Approximate values from a learned model for real and hypothetical materials (not calculations)

When amorphous Fe65B22W13 is calculated with ML-r²SCAN (remark: a learned potential made the glass), the formation energy is 0.09 eV atom⁻¹. When a neutral missing Co atom in monoclinic cobalt tetraborate [P2₁/m] (Co-rich) is calculated with ML-r2SCAN+U, the E_form is 4.84 eV. We ran ML-r²SCAN on ZrO₂ with a Ni₃Ag overlayer (remark: a learned potential made the glass; this method failed a lab check) and found that its Φm,eff is 4.18 eV. When triclinic C₆B₉ZrCuAs₂O₄ [P1̄] is calculated with ML-r2SCAN+rVV10, the mh* is 0.72 mₑ. When the (10-10) surface of Ag6Mo3ZnFe2S12 [P63mc] is calculated with ML-r²SCAN, the surface energy per unit area is 0.46 J m⁻². We ran ML-r²SCAN on orthorhombic LiGaGeO₄ [Pna2₁] (remark: without LO-TO splitting) and found that its highest phonon wavenumber at q = 0 (without LO–TO splitting) is 875 cm⁻¹. When monoclinic C₁₅H₂₃BrO [C2] is calculated with ML-r2SCAN+rVV10, the mh* is 12.4 mₑ. When cubic Sm₃ZnPo [Pm3̄m] is calculated with ML-r²SCAN, the bulk modulus B is 56 GPa.